# Surrogate-model predictions for real and hypothetical materials

[ML-r²SCAN] Ti2NbSn (P4/mmm): plasma frequency = 3.43 eV
[ML-r2SCAN+U] radium calcium plutonium oxide Ra2CaPuO6 (C2/m): bulk modulus = 100 GPa
[ML-r2SCAN with HSE06 band edges] CuS2/GaN(0001) metal-semiconductor junction (remark: this method failed a lab check): electron barrier = 0.52 eV
[ML-r2SCAN+rVV10] strontium zinc arsenide Sr2ZnAs2 (Ibam) (remark: without LO-TO splitting): highest zone-center phonon frequency = 215 cm-1
[ML-r2SCAN+rVV10] Hf(0001) contact to 1L-BiOCl: unrelaxed work of separation = 3.92 J/m²
[ML-r²SCAN] amorphous SiO2/HfO2 with an oxide layer of 50% Ac and 50% Sr (remark: a learned potential made the glass; this method failed a lab check; the HfO2 is largely crystalline): threshold shift = -0.920 V
[ML-HSE] Al4SiC4 (Pnnm), (110) slab, from the bulk band edges: ionization energy = 4.92 eV
[ML-r²SCAN] In2Ga3O6N (Imm2), (100) slab, from the bulk band edges: ionization energy = 6.38 eV
[ML-HSE] Ba16Hf15TeO48 (R3m): electronic permittivity = 4.18
[ML-HSE] zinc beryllium selenide Zn3BeSe4 (P-43m), selenium-site arsenic (As_Se) (remark: further charges may be stable): transition level above valence band (0/-1) = 0.74 eV
[ML-r2SCAN+rVV10 with HSE06 band edges] BaMg2As2(0001)/Pb2O3(100) interface: valence offset (film less substrate) = 1.26 eV
[an ML model of a learned potential] amorphous Si97Sc3 oxynitride with 23% N: density = 2.49 g/cm³